ML estimates for known or invented materials (not calculations):

Q: What does ML-r2SCAN+rVV10 give for Ba(110)/rock salt-type VN(110) (remark: this method failed a lab check)?
A: The ideal work of separation (W_sep) is 2.19 J/m².

Q: What does ML-r2SCAN+rVV10 give for PtAs2S6 (space group P6_3) (T = 300 K)?
A: The lattice thermal conductivity κ_pure of isotopically pure material is 6.0 W/(m·K).

Task: estimate the ML-HSE06 on a learned potential's paths result for selenium vacancy diffusion in Tl2SeO3 (thallium selenite) (space group P-3) (ion charge: 2, path: the easiest).
Answer: migration barrier 0.84 eV

Task: estimate the ML-HSE06 with spin–orbit coupling result for the Zn0.375Mg0.625Se0.375Te0.625/InGaSb (In fraction 0.5) heterojunction, (110) orientation, at the in-plane lattice constant of InP (remark: this method failed a lab check).
Answer: ΔE_c (second layer relative to the first layer) -0.60 eV